According to ML-r2SCAN+U, tetragonal Cu2HgO4 (space group I41/a) (300 K) has an isotopically pure κph of 6 W/(m·K).
At the ML-r2SCAN+rVV10 level, monoclinic C2H12FN6O3As (space group Cm) shows a me* of 1.0 mₑ.
At the ML-r²SCAN level, monoclinic Na2AsS3 (space group C2/m) shows a me* of 0.8 mₑ.
At the ML-GGA-PBEsol level, the (211) facet of cubic S3Hg (space group Pm-3m) shows a surface energy per unit area of 0.1 J/m2.
At the ML-r2SCAN+rVV10 level, amorphous S64Si36 (remark: a learned potential made the glass) shows a Young's modulus E of 14 GPa.
According to ML-r2SCAN with HSE06 band edges, a Mn substitutional on Rh in orthorhombic GaRhO3 (space group Pna21) (remark: further charges may be stable) has an E(+/0) - E_VBM of 1.1 eV.
At the ML-r²SCAN level, the (100) facet of cubic BiIrS (space group P213) (from the bulk band edges) shows an ionization potential (IP) of 5.0 eV.
According to ML-r2SCAN+D3, amorphous Ga9Ge13Sb12Se66 (remark: a learned potential made the glass) has an energy of formation per atom of -0.3 eV atom⁻¹.
According to ML-r2SCAN+rVV10, tetragonal LiYSc2Te4 (space group I4/mmm) has a shear modulus of 34 GPa.
At the ML model of a dielectric-dependent hybrid + spin-orbit coupling level, the β-Al0.5In0.25Ga1.25O3/β-AlGaO3 heterojunction, coherently strained to (010)-oriented β-In0.25Ga1.75O3 (remark: this method failed a lab check) shows an electron barrier from the first layer into the second layer of 0.8 eV.
According to ML-GGA-PBEsol, tetragonal AuMo4C4 (space group I4/m) has a bulk elastic modulus of 277 GPa.
At the ML-r2SCAN+U level, the (11-1) surface of BaCuP2O7 (space group P-1) (from the bulk band edges) shows an ionization potential (IP) of 6.6 eV.
According to ML-r2SCAN+rVV10, a Fd-3m Pd13Te3 (110)/I4/mmm ZrAl3 (001) junction (remark: this method failed a lab check) has an interfacial work of separation of 4.0 J/m2.
According to ML-DD-RSH-CAM, a P-on-In antisite defect in tetragonal InGaP2 (space group P-4m2) (remark: further charges may be stable) has an E(+/0) - E_VBM of 1.2 eV.
At the ML-r2SCAN+rVV10 with HSE06 band edges level, Fe on Ti's site in TiSnO3 (space group P21/m) (remark: further charges may be stable) shows an E(+/0) - E_VBM of 0.4 eV.
At the ML-r2SCAN+rVV10 level, amorphous Y0.58Nb0.27Bi0.15O1.77 (remark: a learned potential made the glass) shows a density ρ of 5.8 g/cc.